Predictions of a model fitted to DFT (not simulated directly).

Mg₂Au on top of c-BN(001) by ML-r²SCAN => specific interface energy γi 3.66 J/m^2
monolayer h-BN on Ag(100) by ML-r2SCAN+rVV10 => unrelaxed interfacial cleavage energy 0.39 J/m^2
AlₓGa₁₋ₓN (x = 0.0625)/GaAs interface on GaN(0001) by ML-HSE06 with spin–orbit coupling (remark: this method failed a lab check) => conduction band offset of GaAs with respect to Al₀.₀₆₂₅Ga₀.₉₃₇₅N -0.22 eV
Si₁₋ₓGeₓ (x = 0.375)/Si₁₋ₓSnₓ (x = 0.03125) interface on Si₀.₇₅Ge₀.₂₅(001) by ML-HSE06 with spin–orbit coupling (remark: this method failed a lab check) => conduction band offset of Si₀.₉₆₈₇₅Sn₀.₀₃₁₂₅ with respect to Si₀.₆₂₅Ge₀.₃₇₅ -0.21 eV
a-SiO₂/(Ag,P)Ox/a-HfO₂ (Ag:P = 50:50 in the interlayer) by ML-r²SCAN (remark: a learned potential made the glass; this method failed a lab check; the HfO2 is largely crystalline) => threshold-voltage change (ΔVTH) -0.855 V
Re [P63/mmc], dilute Ir solute by ML-r²SCAN => solution enthalpy referenced to the pure solute element -0.68 eV
TiRh₃ on top of Ga₂AsP(110) by ML-r2SCAN with HSE06 band edges (remark: this method failed a lab check) => barrier height ΦBn 1.02 eV
Si₀.₆₆Ti₀.₂₈Y₀.₀₆O₁.₉₇ glass by an ML model of a learned potential => density (d) 2.69 g/cm³
a-LaO₀.₆N₀.₆/Si insulator-semiconductor interface by ML-r2SCAN with hybrid band edges (remark: a learned potential made the glass; this method failed a lab check) => conduction band offset of La₁O₀.₆N₀.₆ with respect to Si 0.41 eV
Si₀.₇₉Al₀.₁₁P₀.₁Ox glass by ML-r²SCAN (remark: a learned potential made the glass) => dielectric constant κ (static) 4.03
h-BN monolayer/ZrSiS interface by ML-r2SCAN+rVV10 with HSE06 band edges (remark: this method failed a lab check) => barrier height ΦBn 3.70 eV
tetragonal LaPt₂Ge₂, (100) surface by ML-r2SCAN+rVV10 => surface formation energy 1.34 J/m^2